Estimated by a model fitted to DFT

| Formula | Functional | Ideal work of separation [J m⁻²] |
|---|---|---|
| tetragonal TiH2(101) on a tetragonal NbP(101) substrate | estimated r2SCAN+rVV10 | 2.54 |